Rough figures, taken from calculations and perturbed at random

At the approximate HSE06 level, Si on As's site next to a vacancy of B in zinc-blende BAs shows a binding energy (positive if they attract) (Si_As(-1) + v_B(0) + h⁺ → Si_As–v_B(0)) of 1.17 eV.

At the approximate HSE06 level, Sn on In's site next to a vacancy of Ga in crystalline InGaZnO4, with Ga and Zn ordered in rows (remark: Sn_In–v_Ga(+3) can rearrange into a lower defect; the host may rearrange around Sn_In–v_Ga(+3); the host may rearrange around v_Ga(0); v_Ga can rearrange into a lower defect) shows a pair binding energy at total charge +3 of 0.75 eV.

At the approximate HSE06 level, a vacancy on the S site next to a missing S atom in 2H-MoS2 shows a pair binding energy for a Fermi level at the valence band's top of 0.11 eV.

According to approximate HSE06, the nearest-neighbour configuration of the Zn_Ga substitutional defect and a vacant Ga site in zinc-blende GaP (F-43m) (remark: Zn_Ga–v_Ga(0) can rearrange into a lower defect; the host may rearrange around Zn_Ga–v_Ga(0); Zn_Ga–v_Ga can rearrange into a lower defect; v_Ga can rearrange into a lower defect) has a binding energy (positive if they attract) (between neutral defects) of 0.53 eV.

According to approximate HSE06, one Li atom in place of a host Mg atom and a vacancy left by a missing Mg atom side by side in rock-salt MgO has a pair binding energy (Li_Mg(-1) + v_Mg(-1) → Li_Mg–v_Mg(-2)) of -0.54 eV.

At the approximate HSE06 level, the V_Hf-H_i pair in HfZrO4 (Pc) (an ordered alloy) (remark: v_Hf can rearrange into a lower defect) shows a complex binding energy for total charge -3 of 2.05 eV.

At the approximate HSE06 level, substitutional Sc on the Zr site and Cl substituting for O side by side in monoclinic ZrO2 (P21/c) (remark: the host may rearrange around Cl_O(+3)) shows a defect-pair binding energy for Cl_O(+3) + Sc_Zr(-1) → Cl_O–Sc_Zr(+2) of 1.53 eV.

At the approximate HSE06 level, a Ga_Si substitution paired with interstitial H in α-quartz SiO2 (P3221) shows an energy released by the reaction Ga_Si(-1) + H_i(-1) → Ga_Si–H_i(-2) of -1.03 eV.

According to approximate HSE06, Mg substituting for In and the In monovacancy side by side in bixbyite In2O3 (remark: the host may rearrange around Mg_In–v_In(+1); the host may rearrange around v_In(+1)) has an association energy for Mg_In(0) + v_In(+1) → Mg_In–v_In(+1) of 0.89 eV.

At the approximate HSE06 level, substitutional F on the O site directly beside a single Ca atom replacing Ga in β-Ga2O3 shows a stabilization energy of the pair in Ca_Ga(-1) + F_O(+1) → Ca_Ga–F_O(0) of 0.81 eV.

At the approximate HSE06 level, Si occupying one Hf site directly beside substitutional N on the O site in hafnon (HfSiO4) shows a fixed-charge binding energy for N_O(0) + Si_Hf(0) → N_O–Si_Hf(0) of 1.03 eV.

According to approximate HSE06, copper substituting for gallium paired with magnesium in place of one gallium atom in zinc-blende GaAs has a binding energy (positive if they attract) (Cu_Ga(0) + Mg_Ga(-1) → Cu_Ga–Mg_Ga(-1)) of -0.53 eV.

At the approximate HSE06 level, a nearest-neighbor pair of substitutional S on the O sublattice and substitutional Na on the Zn sublattice in wurtzite ZnO (P63mc) (remark: Na_Zn–S_O(+5) can rearrange into a lower defect; the host may rearrange around Na_Zn–S_O(+5); Na_Zn–S_O(+5) may not be converged; a level of Na_Zn may be missing; the host may rearrange around S_O(+2)) shows a fixed-charge binding energy (q = +5) of 4.16 eV.

At the approximate HSE06 level, Lu substituting for Hf next to Ti substituting for Hf in monoclinic HfO2 shows a reaction energy gain for Lu_Hf(+1) + Ti_Hf(+1) → Lu_Hf–Ti_Hf(+2) of 0.41 eV.

At the approximate HSE06 level, the first-neighbour pair formed by one Cu atom in an interstitial position and substitutional Ga on the Si site in c-Si shows a binding energy (positive if they attract) (between neutral defects) of 1.71 eV.

At the approximate HSE06 level, a vacancy of Zn next to interstitial H in zinc-blende ZnTe shows an energy gain upon v_Zn(-2) + H_i(+1) → v_Zn–H_i(-1) of 1.69 eV.